Surrogate-model predictions for real and hypothetical materials (not first-principles results).

Formula & Space group & Case & Functional & Remark & Result \\
\hline
HfW$_7$C$_{12}$ & R3m & - & ML-GGA-PBEsol & - & G-modulus 229 GPa \\
Mg$_7$HgSe$_4$S$_4$ & P-4m2 & - & ML-r²SCAN & - & predicted bandgap energy 2.17 eV \\
MnFe$_4$Te$_4$ & Cm & - & ML-r²SCAN+rVV10 & - & Tr(κ$_L$)/3 of the isotopically pure material at 300 K (BTE, r2SCAN functional) 1.91 W/(m K) \\
CuPd(110) on In2O3(0001) (corundum structure) & - & - & ML-r²SCAN+rVV10 with HSE06 band edges & - & Schottky barrier to the conduction band 0.15 eV \\
Ti$_2$Pt$_9$Cu & P4/mmm & - & ML-r²SCAN & - & enthalpy of formation -0.69 eV/atom \\
MgSb$_2$O$_4$ & P4$_2$/mbc & Li substituting for Mg, in the growth that favours it most & ML-r²SCAN with HSE06 band edges & further charges may be stable & formation energy with the Fermi level at midgap 0.84 eV \\
amorphous tin-arsenic-sulfur (40 at.% Sn, 24 at.% As and 36 at.% S) & - & - & ML-r²SCAN with HSE06's shift & a learned potential made the glass; this method failed a lab check & predicted Tauc-plot optical bandgap 0.58 eV \\
SrSn$_{0.25}$Ti$_{0.75}$O$_3$/PbTiO$_3$ heterostructure, (001) orientation, at the in-plane lattice constant of YGa$_{0.75}$Lu$_{0.25}$O$_3$ & - & - & an ML model of a dielectric-dependent hybrid+SOC & this method failed a lab check & barrier height for electrons going from SrSn$_{0.25}$Ti$_{0.75}$O$_3$ to PbTiO$_3$ -0.17 eV \\
Mg$_2$InN & R-3m & (0001)-oriented surface & ML-LDA & - & workfunction 4.12 eV \\
amorphous magnesium-titanium (74 at.% Mg and 26 at.% Ti) & - & - & ML-r²SCAN & a learned potential made the glass & energy of formation ΔE$_f$ 0.16 eV/atom \\
MgAl$_2$O$_4$(111) [Fd-3m] covered by IrO$_2$(110) [P4$_2$/mnm] & - & - & ML-r²SCAN+rVV10 with HSE06 band edges & this method failed a lab check & Schottky barrier to the conduction band 4.75 eV \\
RhIrP6 & C2/m & - & ML-r²SCAN & - & enthalpy of formation -0.65 eV/atom \\
NaYC$_6$H$_3$F$_5$ & P2$_1$ & - & ML-r²SCAN+rVV10 & - & hole mass 3.5 m0 \\
Dy$_2$O$_3$(110) [Ia-3]/Na$_2$Te(110) [Fm-3m] heterojunction & - & - & ML-r²SCAN+rVV10 with HSE06 band edges & 4f levels left out & barrier height for holes going from Dy$_2$O$_3$ to Na$_2$Te -1.69 eV \\
actinium trifluoride & P6$_3$/m & native F interstitial & ML-HSE & further charges may be stable & acceptor level (0/−1) above E$_v$ 2.44 eV \\
CuBSe$_2$(103) [I-42d]/AlInP$_2$(100) [P-4m2] [zincblende (110)] interface & - & - & ML-r²SCAN+rVV10 & this method failed a lab check & interfacial work of separation 1.11 J/m² \\